Estimates from a network trained on simulations for materials that may not exist (not first-principles results).

According to ML-r²SCAN, triclinic Al3Sn2N5O14 [P-1] has a hole polaron coupling constant (Froehlich alpha) of 7.1.